| compound | space group | method | predicted band-gap energy [eV] |
|---|---|---|---|
| Mn3RuGaSb5 | C2/m, #12 | ML-r2SCAN+rVV10 | 0.00 |